Machine-learning estimates for possibly hypothetical materials

[ML-r2SCAN+rVV10] Hf3MnS8 (space group R-3m): bulk modulus = 36 GPa
[ML-r2SCAN+rVV10] pentatitanium trisilicide (0001) [P63/mcm] on top of PrHg (111) [Pm-3m] (remark: this method failed a lab check): work of separation = 2.7 J/m²
[ML-r2SCAN with HSE06 band edges] ZrIr2–Ga2AsP (001) interface (remark: this method failed a lab check): electron barrier = 0.8 eV
[ML-HSE06 with spin–orbit coupling] In0.125Al0.3125Ga0.5625As/GaAs1−xPx (x = 0.5625) heterojunction grown on Ge(110) (remark: this method failed a lab check): hole barrier from the first layer into the second = 0.1 eV